Approximate values from a learned model for known or invented materials

With ML-r2SCAN+D4, we obtain for GeSi₂N₄ in Pnma a predicted band gap of 3.95 eV. With ML-r²SCAN, we obtain for PdCoB4 in Cmmm a bulk modulus of 251 GPa. Calculations on the h-BN monolayer/Ir (100) interface with ML-r2SCAN+rVV10 with HSE06 band edges (remark: this method failed a lab check) yield an electron barrier of 3.79 eV. Calculations on Li₃As₃Pd₂S₉ in I4̄ with ML-r2SCAN+rVV10 yield a mean electron mass of 1.36 m_e. With ML-r²SCAN, we obtain for Th₂Co₂Ni in P4/mbm an energy of formation of -0.11 eV/atom. With ML-r²SCAN, we obtain for Rh₃Fe on Al₂O₃ (remark: a learned potential made the glass; this method failed a lab check) an effective work function of 4.78 eV. Calculations on BiAsTe glass (atomic ratio Bi:As:Te = 31:13:56) with ML-r2SCAN+rVV10 (remark: a learned potential made the glass) yield a formation energy of -0.06 eV/atom. With an ML model of a dielectric-dependent hybrid with spin–orbit coupling, we obtain for β-Al₀.₂₅In₀.₅Ga₁.₂₅O₃/β-AlGaO₃, strained to β-Ga₂O₃ (001) (remark: this method failed a lab check) a hole barrier from the first layer into the second of 0.30 eV. With ML-r2SCAN+rVV10 with HSE06 band edges, we obtain for the point defect B_S in Sr₂TiAg₂SnS₆ in R3̄m (optimal growth conditions for forming the defect) (remark: further charges may be stable) a formation energy with Fermi level in mid gap of 3.93 eV. With ML-r²SCAN, we obtain for Ti₄Al₃Sb(100) surface in I4/mmm a work function of 4.21 eV. Calculations on the NbCrN/4H-SiC (0001) metal-semiconductor junction with ML-r²SCAN yield an interface energy of 0.43 J/m². Calculations on Sc₅Ir₄Sn in P4/mmm with ML-r²SCAN yield a shear modulus of 63 GPa. With ML-r²SCAN, we obtain for Sc₆Ta₄O₁₉ in P3̄1m a bulk modulus of 173 GPa. With ML-r2SCAN+rVV10, we obtain for amorphous Al51Si39Ca10 oxide (remark: a learned potential made the glass) a Young's modulus of 94 GPa. With ML-r²SCAN, we obtain for a dilute Ga solute in Hf in P63/mmc a heat of solution from its element of -0.61 eV. Calculations on Ge₁₋ₓSnₓ (x = 0.03125)/Ge₁₋ₓSnₓ (x = 0.09375), strained to AlAs₀.₅₆₂₅P₀.₄₃₇₅ (001) with ML-HSE06 with spin–orbit coupling (remark: this method failed a lab check) yield a hole barrier from the first layer into the second of -0.14 eV.